Values estimated by a neural network for possibly hypothetical materials (not first-principles results)

Al alloyed with N (T = 450 K) by ML-r²SCAN → segregation free energy at grain boundaries (ΔF_seg) -0.39 eV
intermetallic Ca4RhAu (P4/mmm) by ML-r²SCAN → ΔH_f -0.47 eV atom⁻¹
film of IrSr on a-ZrO2 by ML-r²SCAN (remark: a learned potential made the glass) → unrelaxed W_ad 2.61 J/m^2
Ba2MnF6 (barium manganese fluoride) (P-3m1), (0001) surface by ML-r²SCAN → ionization potential 4.29 eV
(001) intermetallic La8Ru2In surface (C2/m) by ML-r²SCAN → E_surf 0.73 J/m^2
Cs3CeTiSnF13 (P2/c), (010) surface, from the bulk band edges by ML-HSE → ionization potential 6.05 eV
Sr(111) deposited on MgO(001) by ML-r2SCAN+rVV10 with HSE06 band edges → electron injection barrier 2.13 eV
H16 Mg1 N2 Se12 Si14 (P-1) by ML-r2SCAN+rVV10 → m_h* 4.5 m_e
a-Si0.67Y0.25Al0.08OxNy (N/(N+O) = 0.81) by ML-r2SCAN+rVV10 (remark: a learned potential made the glass) → formation energy -1.66 eV atom⁻¹
MgWNbO6 (magnesium tungsten niobium oxide) (P42nm), at a temperature of 300 K by ML-r²SCAN → isotopically pure lattice thermal conductivity 6.3 W/(m·K)
amorphous Hf60Zr34Ni6 oxide by ML-r²SCAN (remark: a learned potential made the glass) → static relative permittivity ε_r 20.9
Ag7WSi16 (silver tungsten silicide) (I4/mmm), (105) surface by ML-r²SCAN → E_surf 0.90 J/m^2
Al0.125Ga0.875As0.5Sb0.5/Zn0.6875Cd0.3125S0.25Te0.75 on a (001) In0.875Al0.125As substrate by ML-HSE06 with spin–orbit coupling (remark: this method failed a lab check) → conduction band offset E_c(second layer) − E_c(first layer) 0.30 eV
HfTiO4 (P2/c), Nb on Hf's site by ML-DD-RSH-CAM (remark: further charges may be stable) → trap level E_t − E_v (0/1+) 3.77 eV
Fm-3m SrO(100) on Ia-3 Ho2O3(110) by ML-r2SCAN+rVV10 with HSE06 band edges (remark: 4f levels left out) → valence band offset E_v(film) − E_v(substrate) 0.37 eV
mercury telluride (HgTe) (P3121), (10-10) surface by ML-r2SCAN+rVV10 → ionization potential 5.11 eV
bilayer SrHI by ML-r2SCAN+rVV10 (remark: this method failed a lab check) → work of separation 0.251 J/m^2
Cu2MgSnSe4 (I-42m), neutral Cu vacancy, Cu-rich by ML-r2SCAN+rVV10 → formation enthalpy 0.41 eV
Ca3 Mg1 Nd2 O12 Ta2 (P1) by ML-r²SCAN → rigidity modulus 79 GPa
Y5Ge3 on Cd2SeTe(110) by ML-r²SCAN → energy per unit interface area -1.16 J/m^2
CdxMg1−xTe (x = 0.375)/Zn0.1875Cd0.0625Mg0.75Te on a (110) CdTe substrate by ML-HSE06 with spin–orbit coupling (remark: this method failed a lab check) → valence band offset E_v(first layer) − E_v(second layer) 0.04 eV
a-Si0.56Mg0.33W0.11O1.78 by ML-r2SCAN+rVV10 (remark: a learned potential made the glass) → formation energy -2.85 eV atom⁻¹
film of crystalline TaNiN2 on a-ZrO2, interfacial oxygen 2 nm⁻² by ML-r²SCAN (remark: a learned potential made the glass; this method failed a lab check) → effective work function 4.25 eV
Ga3HgAsSe3 (Immm), N on Se's site by ML-r2SCAN+rVV10 with HSE06 band edges (remark: further charges may be stable) → trap level E_t − E_v (0/1+) 0.11 eV